compound & symmetry & method & remark & minimum lattice thermal conductivity [W/m·K] \\
\hline
Ba4Pd3 & I-43d & ML-r²SCAN & probably metallic, and in good metals electrons carry most of the heat & 0.285 \\
La6Ga2Bi & Immm & ML-r²SCAN & probably metallic, and in good metals electrons carry most of the heat & 0.346 \\
CaHfAg2In2 & P-3m1 & ML-r²SCAN & probably metallic, and in good metals electrons carry most of the heat & 0.548 \\
Ba2NiO2Nb & No. 123 & ML-r²SCAN & probably metallic, and in good metals electrons carry most of the heat & 0.700 \\
Ti2GaC & No. 194 & ML-r²SCAN & probably metallic, and in good metals electrons carry most of the heat & 1.65 \\
NaTl & No. 63 & ML-r²SCAN & probably metallic, and in good metals electrons carry most of the heat & 0.278 \\
RuAs3O9 & No. 15 & ML-r²SCAN & - & 0.97 \\
Ba2Mo2Ga & C2/c & ML-r²SCAN & probably metallic, and in good metals electrons carry most of the heat & 0.385 \\
MgCd2Sn4HgAs8 & I-4 & ML-r2SCAN+rVV10 & - & 0.490 \\
Rb2Na2IrO4 & No. 12 & ML-r²SCAN & - & 0.634 \\
YHfNb2Cu3P3 & P21/m & ML-r²SCAN & probably metallic, and in good metals electrons carry most of the heat & 1.14 \\
Mg28Sc3Te21As8 & No. 38 & ML-r2SCAN+rVV10 & - & 0.510 \\
La3Al4Ni4Ag8 & No. 44 & ML-r²SCAN & probably metallic, and in good metals electrons carry most of the heat & 0.644 \\
Sn4Au5Al & P4/mmm & ML-r²SCAN & probably metallic, and in good metals electrons carry most of the heat & 0.377 \\
Hf2Ge & No. 189 & ML-r²SCAN & probably metallic, and in good metals electrons carry most of the heat & 0.754 \\
RaSrGa4O8 & P-31m & ML-r²SCAN & - & 0.99 \\